Estimates for ideal, clean interfaces

Nb5Ge3(110) on a KI(110) substrate; estimated r2SCAN+rVV10 (remark: this method failed a lab check: work of separation); work of separation: 0.72 J m⁻²
Pm-3m TiIr3(111) on Im-3m Ta(111); estimated r2SCAN+rVV10; work of separation: 5.01 J m⁻²
Zn(0001)/diamond-type C(110); estimated r2SCAN+rVV10 (remark: this method failed its lab check); work of separation: 2.5 J m⁻²
R-3m Ti5Al2C3(0001) on P4/mmm FePd(101); estimated r2SCAN+rVV10; work of separation: 4.49 J m⁻²
ErMg(110) on a PrCd(111) substrate; estimated r2SCAN+rVV10; work of separation: 1.83 J m⁻²
Cmcm SrSn(010) on P6/mmm MgB2(0001); estimated r2SCAN+rVV10; work of separation: 1.95 J m⁻²
W(110) on SrO(110) (rock salt structure); estimated r2SCAN+rVV10 (remark: this method failed a lab check: a work of adhesion's change between two substrates); work of separation: 1.89 J m⁻²
Ta2C(0001) on a GaTe(20-1) substrate; estimated r2SCAN+rVV10 (remark: this method failed a lab check: work of separation); work of separation: 1.32 J m⁻²
ZrMo2(111) on a SnTe(100) substrate; estimated r2SCAN+rVV10 (remark: this method failed a lab check: work of separation); work of separation: 2.96 J m⁻²
P63/mmc Cr2AlC(0001) on I4/mmm NbPd3(101); estimated r2SCAN+rVV10; work of separation: 4.86 J m⁻²
ScPt3(100) on a PtP2(100) substrate; estimated r2SCAN+rVV10 (remark: this method failed a lab check: work of separation); work of separation: 3.76 J m⁻²
Cs2PbCl6(111) on a BiI3(0001) substrate; estimated r2SCAN+rVV10; work of separation: 0.17 J m⁻²
P63/mcm Ti5Si3(10-10) on I4/mmm Ba4As2O(001); estimated r2SCAN+rVV10 (remark: this method failed a lab check: work of separation); work of separation: 1.47 J m⁻²
Mg(0001) on V2C(110) (ζ-Fe2N structure); estimated r2SCAN+rVV10 (remark: this method has passed no lab check, and failed one on pairs that react); work of separation: 2.41 J m⁻²
P-3m1 Sb2Te(0001) on P-3m1 SrMg2N2(0001); estimated r2SCAN+rVV10 (remark: this method failed a lab check: work of separation); work of separation: 0.5 J m⁻²
SmRh(111) on a MoC(11-20) substrate; estimated r2SCAN+rVV10; work of separation: 3.75 J m⁻²
Ti3O(0001) on a Hf2S(0001) substrate; estimated r2SCAN+rVV10; work of separation: 3.97 J m⁻²
Hf(0001)/Ni2B(112); estimated r2SCAN+rVV10 (remark: this method has passed no lab check, and failed one on pairs that react); work of separation: 5.01 J m⁻²
Pm-3m MgPd(111) on Pm-3m MgAu(100); estimated r2SCAN+rVV10; work of separation: 2.53 J m⁻²
RbF(100) on an AlGaAs2(100) [zincblende (110)] substrate; estimated r2SCAN+rVV10; work of separation: 0.22 J m⁻²
P4/nmm ZrS(001) on Fd-3m MgAl2O4(100); estimated r2SCAN+rVV10 (remark: this method failed a lab check: work of separation); work of separation: 1.38 J m⁻²
HoTl(100) on a Si3Ge(112) [diamond structure (110)] substrate; estimated r2SCAN+rVV10 (remark: this method failed a lab check: work of separation); work of separation: 3.06 J m⁻²
MnIr(110) on a Ba3SiO5(110) substrate; estimated r2SCAN+rVV10 (remark: this method failed a lab check: work of separation); work of separation: 1.54 J m⁻²
Ni3C(01-12) on a TlI(010) substrate; estimated r2SCAN+rVV10 (remark: this method failed a lab check: work of separation); work of separation: 1.59 J m⁻²
Fm-3m LaSe(100) on F-43m AlSb(110); estimated r2SCAN+rVV10 (remark: this method failed a lab check: work of separation); work of separation: 0.98 J m⁻²
Hf2Te(001) on a TmIn3(110) substrate; estimated r2SCAN+rVV10; work of separation: 1.23 J m⁻²
P21/m ZrTe3(001) on P63/mmc Pt2Si3(10-10); estimated r2SCAN+rVV10; work of separation: 0.64 J m⁻²
Fe(110)/MoSi2(110); estimated r2SCAN+rVV10 (remark: this method has passed no lab check, and failed one on pairs that react); work of separation: 4.42 J m⁻²
Fd-3m LaPt2(110) on Fm-3m Ar(111); estimated r2SCAN+rVV10 (remark: this method failed a lab check: work of separation); work of separation: 0.16 J m⁻²
ZnAl2Te4(100) on a cubic CdSe(100) substrate; estimated r2SCAN+rVV10; work of separation: 1.51 J m⁻²
Ga(010)/TiC(001); estimated r2SCAN+rVV10 (remark: this method has passed no lab check, and failed one on pairs that react); work of separation: 1.84 J m⁻²
P63/mcm Ta5N6(0001) on Cmcm SrSn(010); estimated r2SCAN+rVV10; work of separation: 1.91 J m⁻²